Surrogate-model predictions

Within ML-DFT-HSE06, a F dopant on an O site adjacent to a Nb dopant on a Zn site (F_O–Nb_Zn) in ZnO is found to have a pairing energy for F_O^• + Nb_Zn^• ⇌ (F_O–Nb_Zn)^•• (positive means attraction) of -0.64 eV.
A vacancy of W next to interstitial Ni in 2H-WS2 (P63/mmc) was studied in surrogate DFT-HSE06, where its pairing energy for V_W′′′ + Ni_i^× ⇌ (V_W–Ni_i)′′′ (positive means attraction) equals 1.76 eV.
Al on Ga's site next to Fe on Ga's site in beta-Ga2O3 (C2/m) was studied in ML-estimated DFT-HSE06, where its pairing energy for Al_Ga^× + Fe_Ga′ ⇌ (Al_Ga–Fe_Ga)′ (positive means attraction) equals 0.01 eV.
Within estimated DFT-HSE06, a B dopant on a C site adjacent to a vanadium dopant on a C site in 4H-SiC is found to have a pairing energy for Fermi level at the valence band maximum (positive means attraction) of 0.79 eV.
Fe on Al's site next to Ge on Al's site in α-Al2O3 (R-3c) was studied in ML-predicted DFT-HSE06, where its pairing energy for Fe_Al^•• + Ge_Al^• ⇌ (Fe_Al–Ge_Al)^••• (positive means attraction) equals -0.96 eV.
A Ge dopant on an In site adjacent to a Mn interstitial (Ge_In–Mn_i) in bixbyite In2O3 was studied in estimated DFT-HSE06, where its pairing energy for Ge_In^• + Mn_i^•• ⇌ (Ge_In–Mn_i)^••• (positive means attraction) equals -0.31 eV.
Within surrogate DFT-HSE06, a Sc dopant on a Si site adjacent to a Na interstitial (Sc_Si–Na_i) in β-Si3N4 is found to have a pairing energy for Sc_Si^× + Na_i^• ⇌ (Sc_Si–Na_i)^• (positive means attraction) of 0.45 eV.
A Cu dopant on a Si site adjacent to a Lu dopant on a Si site (Cu_Si–Lu_Si) in low quartz (SiO2) was studied in ML-predicted DFT-HSE06, where its pairing energy for neutral pair from neutral constituents (positive means attraction) equals 1.86 eV.
Within surrogate DFT-HSE06, a Nb dopant on an In site adjacent to a Ga monovacancy (Nb_In–V_Ga) in InGaZnO4 (P2/m, no. 10) (long-range-ordered alloy) is found to have a pairing energy for Nb_In^•• + V_Ga′′′ ⇌ (Nb_In–V_Ga)′ (positive means attraction) of 2.17 eV.
An Ag dopant on a Ti site adjacent to a F dopant on an O site (Ag_Ti–F_O) in tetragonal SrTiO3 (I4/mcm, no. 140) was studied in ML-predicted DFT-HSE06, where its pairing energy for Ag_Ti^• + F_O^• ⇌ (Ag_Ti–F_O)^•• (positive means attraction) equals 0.27 eV.
Within ML-estimated DFT-HSE06, C on Ge's site next to Hf on Ge's site in α-quartz GeO2 (P3121) is found to have a pairing energy for C_Ge^× + Hf_Ge^× ⇌ (C_Ge–Hf_Ge)^× (positive means attraction) of 0.51 eV.
Within ML-estimated DFT-HSE06, a substitutional S atom adjacent to a K interstitial (S_C–K_i) in C (Fd-3m, no. 227) is found to have a pairing energy for S_C′ + K_i^• ⇌ (S_C–K_i)^× (positive means attraction) of 2.46 eV.
Within ML-DFT-HSE06, a K dopant on an In site adjacent to P on the In site (K_In–P_In) in InP is found to have a pairing energy for K_In′ + P_In^•• ⇌ (K_In–P_In)^• (positive means attraction) of 1.4 eV.
A Cl dopant on an As site adjacent to a Na dopant on a Ga site (Cl_As–Na_Ga) in GaAs was studied in ML-DFT-HSE06, where its pairing energy for Cl_As^•• + Na_Ga′′ ⇌ (Cl_As–Na_Ga)^× (positive means attraction) equals 2.08 eV.
A Mg dopant on a Hf site adjacent to a Fe interstitial (Mg_Hf–Fe_i) in ferroelectric orthorhombic HfO2 was studied in ML-predicted DFT-HSE06, where its pairing energy for Fermi level at the conduction band minimum (positive means attraction) equals -0.16 eV.
A Ge dopant on a Ga site adjacent to a Ga self-interstitial (Ge_Ga–Ga_i) in GaN was studied in ML-DFT-HSE06, where its pairing energy for neutral pair from neutral constituents (positive means attraction) equals 0.37 eV.
Within estimated DFT-HSE06, an As dopant on an O site adjacent to an O monovacancy (As_O–V_O) in wurtzite BeO (P63mc, no. 186) is found to have a pairing energy for As_O′ + V_O′′ ⇌ (As_O–V_O)′′′ (positive means attraction) of 0.52 eV.
Within estimated DFT-HSE06, Fe on La's site next to Ta on Al's site in rhombohedral LaAlO3 (R-3c) is found to have a pairing energy for Fe_La′′ + Ta_Al^• ⇌ (Fe_La–Ta_Al)′ (positive means attraction) of 1.05 eV.
A Na dopant on an Al site adjacent to a H interstitial (Na_Al–H_i) in AlAs was studied in estimated DFT-HSE06, where its pairing energy for Na_Al^× + H_i^• ⇌ (Na_Al–H_i)^• (positive means attraction) equals 0.86 eV.
Within surrogate DFT-HSE06, a Nb dopant on an Al site adjacent to a Li interstitial (Nb_Al–Li_i) in AlN is found to have a pairing energy for Nb_Al′ + Li_i^• ⇌ (Nb_Al–Li_i)^× (positive means attraction) of 1.23 eV.
Within surrogate DFT-HSE06, interstitial Li next to interstitial vanadium (V, which isn't a vacancy) in diamond-cubic Ge (Fd-3m) is found to have a pairing energy for Li_i^• + vanadium_i^× ⇌ (Li_i–vanadium_i)^• (positive means attraction) of 0.38 eV.
A substitutional Ta atom adjacent to a Cl interstitial (Ta_Si–Cl_i) in Si was studied in ML-DFT-HSE06, where its pairing energy for Ta_Si^• + Cl_i^• ⇌ (Ta_Si–Cl_i)^•• (positive means attraction) equals 0.11 eV.
Within ML-predicted DFT-HSE06, a Na dopant on a Hf site adjacent to a P dopant on a Si site (Na_Hf–P_Si) in hafnon (HfSiO4) is found to have a pairing energy for Na_Hf′′′ + P_Si′ ⇌ (Na_Hf–P_Si)′′′′ (positive means attraction) of -0.33 eV.
Within surrogate DFT-HSE06, Se on the W site adjacent to a Fe interstitial (Se_W–Fe_i) in 2H-WSe2 is found to have a pairing energy for neutral pair from neutral constituents (positive means attraction) of 1.56 eV.
Within surrogate DFT-HSE06, a C dopant on an O site adjacent to a Ga dopant on a Sn site (C_O–Ga_Sn) in cassiterite (SnO2) is found to have a pairing energy for C_O^•••••• + Ga_Sn′ ⇌ (C_O–Ga_Sn)^••••• (positive means attraction) of 3.78 eV.
Within ML-predicted DFT-HSE06, an As dopant on a Ga site adjacent to a Li dopant on a Ga site (As_Ga–Li_Ga) in GaP is found to have a pairing energy for As_Ga^•• + Li_Ga′′ ⇌ (As_Ga–Li_Ga)^× (positive means attraction) of 1.49 eV.
Li on Mg's site next to Ni on Mg's site in MgO (Fm-3m) was studied in ML-predicted DFT-HSE06, where its pairing energy for Li_Mg′ + Ni_Mg^• ⇌ (Li_Mg–Ni_Mg)^× (positive means attraction) equals 0.58 eV.
Y on Zr's site next to interstitial Co in HfZrO4 (Pc) (an ordered alloy) was studied in ML-estimated DFT-HSE06, where its pairing energy for Y_Zr′ + Co_i^•••• ⇌ (Y_Zr–Co_i)^••• (positive means attraction) equals 0.85 eV.
Within ML-predicted DFT-HSE06, a C dopant on a N site adjacent to a Ga dopant on a B site (C_N–Ga_B) in hexagonal BN is found to have a pairing energy for Fermi level in the middle of the gap (positive means attraction) of 0.2 eV.
Within estimated DFT-HSE06, a F dopant on an O site adjacent to a Se dopant on an O site (F_O–Se_O) in A-type La2O3 is found to have a pairing energy for neutral pair from neutral constituents (positive means attraction) of 0.3 eV.
A P dopant on a F site adjacent to a Si dopant on a Ca site (P_F–Si_Ca) in fluorite CaF2 was studied in ML-estimated DFT-HSE06, where its pairing energy for neutral pair from neutral constituents (positive means attraction) equals 6.71 eV.
Within ML-predicted DFT-HSE06, K on Sn's site next to Sc on Sn's site in alpha-SnO (P4/nmm) is found to have a pairing energy for K_Sn′ + Sc_Sn′ ⇌ (K_Sn–Sc_Sn)′′ (positive means attraction) of -0.2 eV.